This document contains no calculations or measurements, only machine-learned estimates of what each named method would give. Some random noise has been added.

The short answer is that the ML-predicted HSE binding energy (positive if they attract) (between neutral defects) for Bi on C's site next to interstitial Zn in 4H-SiC (P63mc) is 0.3 eV.
Our ML-predicted HSE estimate of the complex binding energy (neutral defects, energy released on pairing) for a sodium–zinc defect pair (Na(i)–Zn(i)) in rutile stannic oxide is 0.83 eV.
Result for Cl on C's site next to interstitial Cr in 4H-SiC (P63mc), ML-predicted HSE level, pair binding energy for neutral pair from neutral constituents (isolated defects minus complex): about 1.84 eV.
Next is Y at the Al position next to an interstitial Zn atom in θ-Al2O3 (C2/m, monoclinic), where ML-predicted HSE puts the binding energy (positive if they attract) (between neutral defects) at about 0.34 eV.
ML-predicted HSE | a F_i-Li_i pair in cubic zinc telluride (ZnTe) (#216) | binding energy (positive if they attract) (between neutral defects) | 2.19 eV
For the E_b (neutral pair from neutral constituents, positive if bound) for the vacancy–zinc complex (V_O–Zn_i) in C-type scandium sesquioxide, the ML-predicted HSE value is about 2.6 eV.
